Properties predicted by machine learning for possibly hypothetical materials (not simulated directly):

compound  symmetry  case  method  remark  result
VSnTe  #129  paired Sn-on-Te and Te-on-Sn antisites, charge: 0  ML-r2SCAN  -  formation energy of a pair of neighbouring anti-site defects 1.30 eV
non-crystalline Mo₀.₇Ti₀.₁₉Nb₀.₁₁  -  -  ML-r2SCAN  a learned potential made the glass  energy of formation from the elements 0.21 eV/atom
Sr₄CoMoO₈  #65  -  ML-r2SCAN+U  -  conduction-band effective mass 1.62 m₀
Ba₈Al₁₀O₅(BO₃)₁₂  #2  Co substituting for Al, under the most favorable growth conditions for the defect  ML-r2SCAN with HSE06 band edges  further charges may be stable  formation energy with the Fermi level at midgap 0.61 eV
amorphous Si64W27Ge9 oxide  -  -  ML-r2SCAN  a learned potential made the glass  static relative permittivity εr 5.27
(C₄H₆O₂P₂)(C₂H₂O₄)·2H₂O  #2  -  ML-r2SCAN+rVV10  -  hole effective mass 9.1 m₀
Sc₄C₇  #14  interstitial Sc (Scᵢ) diffusion, path: the easiest  ML-r2SCAN on a learned potential's paths  -  Em 1.28 eV
Hf (0001) on top of C (001) (diamond type)  -  -  ML-r2SCAN+rVV10 with HSE06 band edges  -  φBn 4.09 eV
CaSnO₃/BiAl₀.₅Y₀.₅O₃ heterostructure on SrZrO₃(001)  -  -  an ML model of a dielectric-dependent hybrid + spin-orbit coupling  this method failed a lab check  conduction band lineup (second layer measured from the first layer) 0.28 eV
Mg(0001) on Ga2O3(01−12) (corundum structure)  -  -  ML-r2SCAN+rVV10  this method failed a lab check  work of separation (WoS) 1.82 J m-2
TlH4C4O4  C2/c  -  ML-r2SCAN  -  K0 19.3 GPa
AgSb₂Se₄  #12  -  ML-HSE06  -  estimated electronic band gap 0.00 eV